{"formula": "Ba3MgO9Rh2", "sg": "P6_3/mmc, #194", "xc": "ML-DFT-r2SCAN", "volume-specific absorption cross-section σ_abs/V of a small sphere in H₂O (700–1350 nm) [μm²/μm³]": 8.8}